| Compound | Method | Remark | Result |
|---|---|---|---|
| AgNbO3/Y0.5Bi0.5ScO3 on LaAl0.25Sc0.75O3(001) | an ML model of a dielectric-dependent hybrid + SOC | this method failed a lab check | barrier height for holes going from AgNbO$_3$ to Y$_{0.5}$Bi$_{0.5}$ScO$_3$ -0.05 eV |
| junction between PbZr$_{0.75}$Ti$_{0.25}$O$_3$ and Ba$_{0.5}$Ca$_{0.5}$Hf$_{0.25}$Sn$_{0.75}$O$_3$ (substrate: KTa$_{0.5}$Nb$_{0.5}$O$_3$(001)) | an ML model of a dielectric-dependent hybrid + SOC | this method failed a lab check | barrier height for holes going from PbZr$_{0.75}$Ti$_{0.25}$O$_3$ to Ba$_{0.5}$Ca$_{0.5}$Hf$_{0.25}$Sn$_{0.75}$O$_3$ 1.61 eV |
| junction between β-Al$_{1.25}$In$_{0.5}$Ga$_{0.25}$O$_3$ and β-Al$_{1.5}$In$_{0.25}$Ga$_{0.25}$O$_3$ (substrate: β-Al$_{1.5}$In$_{0.5}$O$_3$(010)) | an ML model of a dielectric-dependent hybrid + SOC | this method failed a lab check | barrier height for holes going from β-Al$_{1.25}$In$_{0.5}$Ga$_{0.25}$O$_3$ to β-Al$_{1.5}$In$_{0.25}$Ga$_{0.25}$O$_3$ 0.06 eV |
| junction between β-AlGaO$_3$ and β-AlIn$_{0.25}$Ga$_{0.75}$O$_3$ (substrate: β-Al$_{0.75}$Ga$_{1.25}$O$_3$(−201)) | an ML model of a dielectric-dependent hybrid + SOC | this method failed a lab check | barrier height for holes going from β-AlGaO$_3$ to β-AlIn$_{0.25}$Ga$_{0.75}$O$_3$ -0.22 eV |
| junction between K$_{0.5}$Na$_{0.5}$NbO$_3$ and Ca$_{0.5}$Pb$_{0.5}$Hf$_{0.5}$Ti$_{0.5}$O$_3$ (substrate: SrTiO$_3$(001)) | an ML model of a dielectric-dependent hybrid + SOC | this method failed a lab check | barrier height for holes going from K$_{0.5}$Na$_{0.5}$NbO$_3$ to Ca$_{0.5}$Pb$_{0.5}$Hf$_{0.5}$Ti$_{0.5}$O$_3$ -1.32 eV |
| LaGaO3/CaSnO3 on NdGaO3(001) | an ML model of a dielectric-dependent hybrid + SOC | this method failed a lab check | barrier height for holes going from LaGaO$_3$ to CaSnO$_3$ 0.67 eV |
| β-Al0.25In0.5Ga1.25O3/β-Al1.5In0.25Ga0.25O3 on β-Al1.5In0.5O3(−201) | an ML model of a dielectric-dependent hybrid + SOC | this method failed a lab check | barrier height for holes going from β-Al$_{0.25}$In$_{0.5}$Ga$_{1.25}$O$_3$ to β-Al$_{1.5}$In$_{0.25}$Ga$_{0.25}$O$_3$ 0.59 eV |
| junction between Sr$_{0.5}$Pb$_{0.5}$TiO$_3$ and K$_{0.5}$Ag$_{0.5}$Nb$_{0.5}$Sb$_{0.5}$O$_3$ (substrate: KNbO$_3$(001)) | an ML model of a dielectric-dependent hybrid + SOC | this method failed a lab check | barrier height for holes going from Sr$_{0.5}$Pb$_{0.5}$TiO$_3$ to K$_{0.5}$Ag$_{0.5}$Nb$_{0.5}$Sb$_{0.5}$O$_3$ 0.94 eV |
| junction between BiScO$_3$ and CaHfO$_3$ (substrate: Ca$_{0.5}$Pb$_{0.5}$HfO$_3$(001)) | an ML model of a dielectric-dependent hybrid + SOC | this method failed a lab check | barrier height for holes going from BiScO$_3$ to CaHfO$_3$ 1.18 eV |
| junction between NaTaO$_3$ and La$_{0.5}$Bi$_{0.5}$ScO$_3$ (substrate: SrSnO$_3$(001)) | an ML model of a dielectric-dependent hybrid + SOC | this method failed a lab check | barrier height for holes going from NaTaO$_3$ to La$_{0.5}$Bi$_{0.5}$ScO$_3$ -0.68 eV |
| junction between β-Lu$_{0.5}$Sc$_{1.5}$O$_3$ and β-Al$_{0.5}$Ga$_{1.5}$O$_3$ (substrate: β-Ga$_2$O$_3$(010)) | an ML model of a dielectric-dependent hybrid + SOC | this method failed a lab check | barrier height for holes going from β-Lu$_{0.5}$Sc$_{1.5}$O$_3$ to β-Al$_{0.5}$Ga$_{1.5}$O$_3$ 0.25 eV |
| junction between Ba$_{0.5}$Sr$_{0.5}$ZrO$_3$ and SrTiO$_3$ (substrate: Ba$_{0.5}$Sr$_{0.5}$HfO$_3$(001)) | an ML model of a dielectric-dependent hybrid + SOC | this method failed a lab check | barrier height for holes going from Ba$_{0.5}$Sr$_{0.5}$ZrO$_3$ to SrTiO$_3$ -0.88 eV |
| junction between β-Al$_{0.5}$In$_{0.5}$GaO$_3$ and β-Ga$_2$O$_3$ (substrate: β-Ga$_2$O$_3$(−201)) | an ML model of a dielectric-dependent hybrid + SOC | this method failed a lab check | barrier height for holes going from β-Al$_{0.5}$In$_{0.5}$GaO$_3$ to β-Ga$_2$O$_3$ 0.40 eV |
| junction between KNbO$_3$ and La$_{0.5}$Y$_{0.5}$GaO$_3$ (substrate: SrSnO$_3$(001)) | an ML model of a dielectric-dependent hybrid + SOC | this method failed a lab check | barrier height for holes going from KNbO$_3$ to La$_{0.5}$Y$_{0.5}$GaO$_3$ 0.29 eV |
| junction between BiScO$_3$ and PbZr$_{0.25}$Ti$_{0.75}$O$_3$ (substrate: PbHf$_{0.25}$Ti$_{0.75}$O$_3$(001)) | an ML model of a dielectric-dependent hybrid + SOC | this method failed a lab check | barrier height for holes going from BiScO$_3$ to PbZr$_{0.25}$Ti$_{0.75}$O$_3$ -0.12 eV |
| β-Al0.5Ga1.5O3/β-Al0.75In0.5Ga0.75O3 on β-Al0.25In0.25Ga1.5O3(010) | an ML model of a dielectric-dependent hybrid + SOC | this method failed a lab check | barrier height for holes going from β-Al$_{0.5}$Ga$_{1.5}$O$_3$ to β-Al$_{0.75}$In$_{0.5}$Ga$_{0.75}$O$_3$ 0.06 eV |
| SrSnO3/CaSnO3 on AgTaO3(001) | an ML model of a dielectric-dependent hybrid + SOC | this method failed a lab check | barrier height for holes going from SrSnO$_3$ to CaSnO$_3$ 0.05 eV |
| SrSnO₃/KTaO₃ interface on BiAl₀.₂₅Sc₀.₇₅O₃(001) | an ML model of a dielectric-dependent hybrid + SOC | this method failed a lab check | barrier height for holes going from SrSnO$_3$ to KTaO$_3$ -0.44 eV |
| junction between BiGaO$_3$ and SrHfO$_3$ (substrate: BaSn$_{0.5}$Ge$_{0.5}$O$_3$(001)) | an ML model of a dielectric-dependent hybrid + SOC | this method failed a lab check | barrier height for holes going from BiGaO$_3$ to SrHfO$_3$ 1.29 eV |
| β-Al0.25Ga1.75O3/β-Sc0.25Ga1.75O3 on β-Al1.25Ga0.75O3(−201) | an ML model of a dielectric-dependent hybrid + SOC | this method failed a lab check | barrier height for holes going from β-Al$_{0.25}$Ga$_{1.75}$O$_3$ to β-Sc$_{0.25}$Ga$_{1.75}$O$_3$ -0.03 eV |
| junction between CaZr$_{0.25}$Ti$_{0.75}$O$_3$ and PbHf$_{0.5}$Ti$_{0.5}$O$_3$ (substrate: AgNbO$_3$(001)) | an ML model of a dielectric-dependent hybrid + SOC | this method failed a lab check | barrier height for holes going from CaZr$_{0.25}$Ti$_{0.75}$O$_3$ to PbHf$_{0.5}$Ti$_{0.5}$O$_3$ -1.18 eV |
| junction between K$_{0.5}$Na$_{0.5}$Ta$_{0.5}$Sb$_{0.5}$O$_3$ and SrSn$_{0.5}$Ti$_{0.5}$O$_3$ (substrate: LaAl$_{0.25}$Sc$_{0.75}$O$_3$(001)) | an ML model of a dielectric-dependent hybrid + SOC | this method failed a lab check | barrier height for holes going from K$_{0.5}$Na$_{0.5}$Ta$_{0.5}$Sb$_{0.5}$O$_3$ to SrSn$_{0.5}$Ti$_{0.5}$O$_3$ -0.24 eV |
| junction between β-Al$_{0.25}$In$_{0.5}$Ga$_{1.25}$O$_3$ and β-Al$_{1.5}$Ga$_{0.5}$O$_3$ (substrate: β-Al$_{0.25}$In$_{0.25}$Ga$_{1.5}$O$_3$(001)) | an ML model of a dielectric-dependent hybrid + SOC | this method failed a lab check | barrier height for holes going from β-Al$_{0.25}$In$_{0.5}$Ga$_{1.25}$O$_3$ to β-Al$_{1.5}$Ga$_{0.5}$O$_3$ 0.43 eV |
| LaAl0.25In0.75O3/BaSnO3 on KTaO3(001) | an ML model of a dielectric-dependent hybrid + SOC | this method failed a lab check | barrier height for holes going from LaAl$_{0.25}$In$_{0.75}$O$_3$ to BaSnO$_3$ 0.83 eV |
| junction between β-In$_{0.5}$Ga$_{1.5}$O$_3$ and β-AlGaO$_3$ (substrate: β-AlIn$_{0.5}$Ga$_{0.5}$O$_3$(001)) | an ML model of a dielectric-dependent hybrid + SOC | this method failed a lab check | barrier height for holes going from β-In$_{0.5}$Ga$_{1.5}$O$_3$ to β-AlGaO$_3$ 0.16 eV |
| junction between β-Al$_{0.75}$In$_{0.5}$Ga$_{0.75}$O$_3$ and β-AlGaO$_3$ (substrate: β-Ga$_2$O$_3$(−201)) | an ML model of a dielectric-dependent hybrid + SOC | this method failed a lab check | barrier height for holes going from β-Al$_{0.75}$In$_{0.5}$Ga$_{0.75}$O$_3$ to β-AlGaO$_3$ 0.49 eV |
| β-AlIn0.25Ga0.75O3/β-Ga2O3 on β-In0.25Ga1.75O3(010) | an ML model of a dielectric-dependent hybrid + SOC | this method failed a lab check | barrier height for holes going from β-AlIn$_{0.25}$Ga$_{0.75}$O$_3$ to β-Ga$_2$O$_3$ -0.09 eV |
| β-Al0.5In0.5GaO3/β-In0.25Ga1.75O3 on β-Al0.75In0.5Ga0.75O3(010) | an ML model of a dielectric-dependent hybrid + SOC | this method failed a lab check | barrier height for holes going from β-Al$_{0.5}$In$_{0.5}$GaO$_3$ to β-In$_{0.25}$Ga$_{1.75}$O$_3$ 0.21 eV |
| junction between PbZr$_{0.25}$Ti$_{0.75}$O$_3$ and Ba$_{0.5}$Sr$_{0.5}$Hf$_{0.25}$Sn$_{0.75}$O$_3$ (substrate: Ba$_{0.5}$Pb$_{0.5}$Zr$_{0.25}$Sn$_{0.75}$O$_3$(001)) | an ML model of a dielectric-dependent hybrid + SOC | this method failed a lab check | barrier height for holes going from PbZr$_{0.25}$Ti$_{0.75}$O$_3$ to Ba$_{0.5}$Sr$_{0.5}$Hf$_{0.25}$Sn$_{0.75}$O$_3$ 1.42 eV |
| KTaO3/LaInO3 on KTa0.75Nb0.25O3(001) | an ML model of a dielectric-dependent hybrid + SOC | this method failed a lab check | barrier height for holes going from KTaO$_3$ to LaInO$_3$ -0.26 eV |
| β-Al0.25In0.25Ga1.5O3/β-Al0.75Ga1.25O3 on β-Al0.5Ga1.5O3(−201) | an ML model of a dielectric-dependent hybrid + SOC | this method failed a lab check | barrier height for holes going from β-Al$_{0.25}$In$_{0.25}$Ga$_{1.5}$O$_3$ to β-Al$_{0.75}$Ga$_{1.25}$O$_3$ 0.28 eV |
| junction between NaNbO$_3$ and CaSnO$_3$ (substrate: Sr$_{0.5}$Pb$_{0.5}$HfO$_3$(001)) | an ML model of a dielectric-dependent hybrid + SOC | this method failed a lab check | barrier height for holes going from NaNbO$_3$ to CaSnO$_3$ 0.93 eV |